Estimated by a model fitted to DFT

## baddeleyite-type HfO2, N_O–N_i
ML-estimated DFT-HSE06 results
binding energy (positive if they attract) (N_O(+4) + N_i(+2) → N_O–N_i(+6)): -0.49 eV

## beta-Ga2O3 (space group C2/m), C on O's site next to interstitial vanadium (V, which isn't a vacancy)
ML-DFT-HSE06 results
binding energy (positive if they attract) (C_O(+1) + vanadium_i(+2) → C_O–vanadium_i(+3)): 0.8 eV

## GaN, Ca_Ga–Ta_Ga
ML-estimated DFT-HSE06 results
binding energy (positive if they attract) (Ca_Ga(-1) + Ta_Ga(+2) → Ca_Ga–Ta_Ga(+1)): 1.17 eV

## Si, Au_Si–N_i
estimated DFT-HSE06 results
binding energy (positive if they attract) (Fermi level at the conduction band's bottom): 1.13 eV

## ZnGaInO4 (space group P2/m), K_In–Sc_Zn, an ordered alloy
estimated DFT-HSE06 results
binding energy (positive if they attract) (K_In(-2) + Sc_Zn(+1) → K_In–Sc_Zn(-1)): 0.65 eV

## AlN, Ga_N–Re_Al
ML-estimated DFT-HSE06 results
binding energy (positive if they attract) (Ga_N(-1) + Re_Al(0) → Ga_N–Re_Al(-1)): 1.94 eV

## zinc-blende InP (space group F-43m), F on P's site next to Sn on In's site
ML-estimated DFT-HSE06 results
binding energy (positive if they attract) (between neutral defects): 0.82 eV

## Ge, Te_Ge–N_i
ML-DFT-HSE06 results
binding energy (positive if they attract) (Fermi level at the conduction band's bottom): 1.09 eV

## alpha-Al2O3, Li_i–N_i
ML-estimated DFT-HSE06 results
binding energy (positive if they attract) (between neutral defects): 5.41 eV

## wurtzite ZnO (space group P63mc), Mg on Zn's site next to P on Zn's site
ML-predicted DFT-HSE06 results
binding energy (positive if they attract) (Mg_Zn(0) + P_Zn(+3) → Mg_Zn–P_Zn(+3)): 0.04 eV

## α-quartz GeO2, Mo_Ge–Na_Ge
ML-DFT-HSE06 results
binding energy (positive if they attract) (Mo_Ge(0) + Na_Ge(-2) → Mo_Ge–Na_Ge(-2)): 2.22 eV

## alpha-SnO, C_O–O_i
ML-predicted DFT-HSE06 results
binding energy (positive if they attract) (C_O(0) + O_i(0) + 2 h⁺ → C_O–O_i(+2)): 3.37 eV

## 4H-SiC, Ru_C–S_Si
estimated DFT-HSE06 results
binding energy (positive if they attract) (Ru_C(-1) + S_Si(0) → Ru_C–S_Si(-1)): 2.1 eV

## cuprite Cu2O, C_Cu–P_O
ML-predicted DFT-HSE06 results
binding energy (positive if they attract) (C_Cu(+1) + P_O(0) → C_Cu–P_O(+1)): 1.82 eV

## tungstenite (WS2) (space group P63/mmc), N_S–Te_S
ML-predicted DFT-HSE06 results
binding energy (positive if they attract) (between neutral defects): 0.18 eV

## C (space group Fd-3m), interstitial Co next to interstitial Li
ML-DFT-HSE06 results
binding energy (positive if they attract) (Co_i(0) + Li_i(0) → Co_i–Li_i(0)): 2.51 eV

## alpha-quartz SiO2 (space group P3221), interstitial Cu next to interstitial K
estimated DFT-HSE06 results
binding energy (positive if they attract) (Cu_i(-1) + K_i(+1) → Cu_i–K_i(0)): 1.93 eV

## beta-Si3N4 (space group P63/m), S on N's site next to interstitial O
ML-DFT-HSE06 results
binding energy (positive if they attract) (Fermi level at the conduction band's bottom): -0.31 eV

## baddeleyite (ZrO2), Ca_Zr–W_Zr
estimated DFT-HSE06 results
binding energy (positive if they attract) (between neutral defects): 5 eV

## CdTe, C_Te–Cu_Cd
ML-predicted DFT-HSE06 results
binding energy (positive if they attract) (C_Te(-2) + Cu_Cd(0) → C_Te–Cu_Cd(-2)): -0.06 eV

## 2H-MoS2 (space group P63/mmc), Hf on Mo's site next to I on S's site
ML-DFT-HSE06 results
binding energy (positive if they attract) (Hf_Mo(-2) + I_S(+1) → Hf_Mo–I_S(-1)): 1.09 eV

## zircon-type HfSiO4, Mg_Hf–Va_Si
ML-estimated DFT-HSE06 results
binding energy (positive if they attract) (Mg_Hf(+1) + v_Si(0) → Mg_Hf–v_Si(+1)): 1.45 eV

## wurtzite BeO (space group P63mc), Ga_Be–N_O
surrogate DFT-HSE06 results
binding energy (positive if they attract) (Ga_Be(+1) + N_O(0) → Ga_Be–N_O(+1)): 0.29 eV

## ordered Hf0.5Zr0.5O2 (space group Pc), In_Zr–Na_Hf, an ordered alloy
surrogate DFT-HSE06 results
binding energy (positive if they attract) (In_Zr(-1) + Na_Hf(0) → In_Zr–Na_Hf(-1)): 0.47 eV